Estimates, from a fitted model

Table. ML-estimated volume per atom [Å³].
cesium silver zirconium sulfide CsAgZrS3 (Cmcm, orthorhombic) 25.2
Na3ScP2O8 12.01
Ge2 Na2 O7 Zr1 13.28
Ca-Sn compound Ca8Sn7 30.2
Li2 Pt3 Si2 (Pbam, orthorhombic) 13.86
SbH12C5Se2Br3 14.52
Bi1 O14 P5 13.00
Cu7 S24 Sb6 Sr2 22.1
Bi4 Br1 Eu1 O8 16.69
Ba1 Ge2 H6 O8 11.27
SrMnH6O6 9.00
Ce3Ni 27.9
Fd-3m Tm6ZnO10 13.69
cobalt silicide Co5Si3 11.12
B6 O17 Rb4 Si3 12.50
HBaClO 18.80
B10 O17 Rb2 Tl2 13.10
Li2MnH10P2C4O7 10.34
YTeF 23.8
Bi2 K2 S6 Zr1 26.9
B1 Ge1 La1 S5 21.3
Ge4 H2 Ni4 O15 Sr2 11.71
As4 Cr3 O23 Pd3 Rb2 15.29
P4mm Fe3Pb3.95Ba0.05ClO8 14.83